Surrogate-model predictions

compound; functional; remark; work of separation [J/m²]
Os(0001) on HfSiO4(100) (zircon structure); surrogate r2SCAN+rVV10; this method failed a lab check: a work of adhesion's change between two substrates; 1.1
trigonal SnS2 (0001)/antifluorite Mg2Si (110); surrogate r2SCAN+rVV10; -; 0.9